Estimates, from a fitted model

Each compound, then its ML-estimated thermal conductivity [W/(m K)]
Ho<sub>2</sub>CdSe<sub>3</sub>S is 2.07
Li<sub>3</sub>K<sub>3</sub>Se<sub>4</sub>S is 1.09
ZnCsAs is 2.09
CrIO is 5.8
CsPb2Br4.75Cl0.25 is 0.272
Zr<sub>1.008</sub>Ta<sub>0.112</sub>Ir<sub>0.98</sub>Sb<sub>0.9</sub> is 6.5
W<sub>4</sub>Lu<sub>2</sub>Rb<sub>3</sub>IO<sub>19</sub> is 1.41
KSbBrCl<sub>5</sub> is 0.76